Read every value below as a machine-learned estimate of what the stated method would give, not as a calculation or measurement. Some random noise has been added.

Estimated r2SCAN predicts the bulk-to-interface transfer energy (dopant energy at the best interface site minus that in the semiconductor) for one F atom in an interstitial position at the CuTe (relaxed from COD 1526237)/Si(001) interface (remark: an idealized interface) to be -0.94 eV.
In estimated HSE06, the defect-pair binding energy associated with the 1NN complex of one Cr atom in place of a host Ga atom with a single Al interstitial in crystalline InGaZnO4, with Ga and Zn ordered in rows (remark: all defects neutral) is about -0.2 eV.
The short answer is that the estimated HSE06 neutral-pair binding energy for the 1NN complex of a single Au interstitial with one Co atom in an interstitial position in germanium is about 0.8 eV.
Q: What is the estimated r2SCAN segregation energy (dopant energy at the best interface site minus that inside the semiconductor) for the Pd interstitial at the interface of amorphous AlO1.29N0.14 on Si(001) (remark: an idealized interface; a learned potential made the glass)? A: -0.4 eV.
